Approximate values: calculated results with some random noise added.

Question: For a substitutional S impurity (As or P site) at the In0.5Ga0.5P/GaAs(001) interface (1.56×10¹⁴ atoms/cm²), what is the impurity segregation energy (interface minus bulk In0.5Ga0.5P) in approximate DFT-HSE06? Answer: about -0.03 eV.
When a substitutional Mg impurity (Al or Ga site) at the Al0.5Ga0.5As/GaAs(001) interface (1.56×10¹⁴ atoms/cm²) is treated with approximate DFT-r2SCAN, the impurity segregation energy (interface minus bulk GaAs) is 0.0 eV.
Note on the Si0.5Ge0.5/Si(111) heterostructure with an interfacial Ge or Si atom replaced by B (0.65×10¹⁴ atoms/cm²) (remark: the alloy is an ordered stand-in): segregation energy relative to bulk silicon with approximate DFT-r2SCAN is about -0.21 eV.
The impurity segregation energy (interface minus bulk In0.5Al0.5As) obtained with approximate DFT-r2SCAN for an interfacial Sn impurity occupying the Al, Ga or In site in the In0.5Al0.5As-on-In0.5Ga0.5As(001) heterostructure (0.72×10¹⁴ atoms/cm²) is about -0.12 eV.
Property: impurity segregation energy (interface minus bulk Si0.25Ge0.75); system: Pb substituting for Ge or Si at the interface of Ge grown on Si0.25Ge0.75(001) (1.59×10¹⁴ atoms/cm²) (remark: the alloy is an ordered stand-in); approximate DFT-HSE06 value: -0.03 eV.
If you need the impurity segregation energy (interface minus bulk GaN) for substitutional Bi on the N site at the Al0.25Ga0.75N/GaN(0001) interface (2.85×10¹⁴ atoms/cm²), approximate DFT-r2SCAN gives about 0.0 eV.
In approximate DFT-HSE06, the segregation energy relative to bulk silicon associated with the Si0.5Ge0.5/Si(110) heterostructure with an interfacial Ge or Si atom replaced by As (1.19×10¹⁴ atoms/cm²) (remark: the alloy is an ordered stand-in) is 0.03 eV.
Within the approximate DFT-HSE06 approximation, the segregation energy relative to bulk germanium for P in place of Ge at the interface of GaAs on Ge(001) (1.55×10¹⁴ per cm²) takes the value about -0.13 eV.
Approximate DFT-HSE06 impurity segregation energy (interface minus bulk In0.25Ga0.75As) for a substitutional Mg impurity (Ga or In site) at the In0.25Ga0.75As/GaAs(001) interface (1.56×10¹⁴ atoms/cm²): 0.08 eV.
According to approximate DFT-r2SCAN, the impurity segregation energy (interface minus bulk Si0.5Ge0.5) for the Si0.5Ge0.5/Ge(001) heterojunction with an interfacial Ge or Si atom replaced by As (0.78×10¹⁴ atoms/cm²) (remark: the alloy is an ordered stand-in) equals about 0.11 eV.
The impurity segregation energy (interface minus bulk GaAs) obtained with approximate DFT-r2SCAN for substitutional N on the As site at the In0.25Ga0.75As/GaAs(001) interface (0.78×10¹⁴ atoms/cm²) is about -0.14 eV.
Going by approximate DFT-r2SCAN, the impurity segregation energy (interface minus bulk GaP) for the GaP/Si(001) interface containing O interstitials (1.69×10¹⁴ atoms/cm²) should be about -1.7 eV.
